Estimated by a model fitted to DFT

[estimated r2SCAN+rVV10] Mg(0001) on TiSi(001) (FeB structure) (remark: this method has passed no lab check, and failed one on pairs that react): work of separation (WoS) = 1.65 J m⁻²
[estimated r2SCAN+rVV10] R-3 ZnPtF6(12-32) on R-3c Al2O3(0001): work of interfacial separation = 0.9 J m⁻²
[estimated r2SCAN+rVV10] AlB₂(0001)/SrUO₄(011̄2) interface (remark: this method failed a lab check: work of separation): work of interfacial separation = 1.96 J m⁻²
[estimated r2SCAN+rVV10] Mo(100)/VP(101̄0) interface: work of interfacial separation = 3.92 J m⁻²
[estimated r2SCAN+rVV10] Fm-3m HfN(100) on Pm-3m Ti3AlN(100): work of interfacial separation = 2.34 J m⁻²
[estimated r2SCAN+rVV10] MgAu(110)/Ti₅Si₄(001) interface: work of interfacial separation = 2.26 J m⁻²
[estimated r2SCAN+rVV10] Ge(111)/In₂Ge₂O₇(110) interface: work of interfacial separation = 1.42 J m⁻²
[estimated r2SCAN+rVV10] Pm-3m TbHg(110) on Fdd2 Y3Ge5(001): work of interfacial separation = 1.91 J m⁻²
[estimated r2SCAN+rVV10] YSi(010)/NbRuSb(110) interface (remark: this method failed a lab check: work of separation): work of interfacial separation = 2.33 J m⁻²
[estimated r2SCAN+rVV10] Cu₂WS₄(001)/InF₃(101̄4) interface: work of interfacial separation = 0.37 J m⁻²
[estimated r2SCAN+rVV10] TiN(001) on BeAl2O4(100) (olivine structure) (remark: this method failed a lab check: a work of adhesion's change between two substrates): work of separation (WoS) = 1.13 J m⁻²
[estimated r2SCAN+rVV10] IrSi(010)/rhombohedral MoS₂(0001) interface (remark: this method failed a lab check: work of separation): work of interfacial separation = 1.48 J m⁻²
[estimated r2SCAN+rVV10] TmMg(100)/LiCl(100) interface (remark: this method failed a lab check: work of separation): work of interfacial separation = 0.67 J m⁻²
[estimated r2SCAN+rVV10] Mo(110)/Li(110) interface: work of interfacial separation = 2.15 J m⁻²
[estimated r2SCAN+rVV10] Mo₃Si(111)/YSF(0001) interface (remark: this method failed a lab check: work of separation): work of interfacial separation = 1.46 J m⁻²
[estimated r2SCAN+rVV10] Nb₃Si₂(110)/Ag(110) interface: work of interfacial separation = 2.72 J m⁻²
[estimated r2SCAN+rVV10] Cu(100)/CuAl₂(211) interface: work of interfacial separation = 3.18 J m⁻²
[estimated r2SCAN+rVV10] I41/a SrWO4(001) on Pnma BeAl2O4(101): work of interfacial separation = 1.52 J m⁻²
[estimated r2SCAN+rVV10] CoPt(101)/TiSi₂(021) [Cmcm] interface: work of interfacial separation = 3.73 J m⁻²
[estimated r2SCAN+rVV10] CrB(010)/CuAl(101̄) interface: work of interfacial separation = 4.14 J m⁻²
[estimated r2SCAN+rVV10] Tl(0001) on top of InTaO₄(1̄11) (wolframite type) (remark: this method failed a lab check: a work of adhesion's change between two substrates): work of separation (WoS) = 0.59 J m⁻²
[estimated r2SCAN+rVV10] ThTe(110)/Co₂MnSi(110) interface: work of interfacial separation = 2.84 J m⁻²
[estimated r2SCAN+rVV10] Dy(0001)/HfIr₃(111) interface: work of interfacial separation = 4.2 J m⁻²
[estimated r2SCAN+rVV10] Ta₂N(0001)/W₂C(010) interface: work of interfacial separation = 5.96 J m⁻²